According to ML-DFT (r2SCAN), a dilute Sc solute in Ag (space group P63/mmc) has a heat of solution from its element of -0.44 eV.